Task: estimate the ML-r2SCAN+rVV10 shifted to the HSE06 gap result for RbCaLaBr6 (space group P-31c).
Answer: refractive index at 589 nm (across c) 1.71